Estimated by a model fitted to DFT

## hexagonal GaN, La substituting for Ga beside B substituting for Ga
ML-HSE06 results
pair binding energy for a Fermi level at mid-gap: 0.57 eV

## bixbyite In2O3, N at a site normally held by O directly beside the Nb_In substitutional defect
ML-estimated HSE06 results
remark: shallow levels aren't counted
ε(+5/+3) referenced to the valence band edge: 0.67 eV

## wurtzite AlN, P_Al-Zr_Al pair
ML-HSE06 results
stabilization energy of the pair in P_Al(+2) + Zr_Al(+1) → P_Al–Zr_Al(+3): -0.9 eV

## zinc-blende ZnSe, Si_Zn-V_Zn pair
ML-predicted HSE06 results
binding energy of the complex formed via Si_Zn(+2) + v_Zn(0) → Si_Zn–v_Zn(+2): 0.54 eV

## fcc Pt, Ga_Pt–V_Pt complex
estimated r2SCAN results
activation energy for migration: 1.25 eV

## SrTiO3, As_int, q = -1, tetragonal
ML-estimated r2SCAN results
migration energy: 1.01 eV

## silicon, first-neighbour pair formed by the In-on-Si substitution and one Ag atom in place of a host Si atom
estimated HSE06 results
binding energy associated with Ag_Si(+1) + In_Si(0) → Ag_Si–In_Si(+1): 1.41 eV

## 4H-SiC [P63mc], complex of the In-on-Si substitution and In substituting for C at nearest-neighbour separation
ML-predicted HSE06 results
remark: shallow levels aren't counted
position of the 0/-1 level above the VBM: 1.69 eV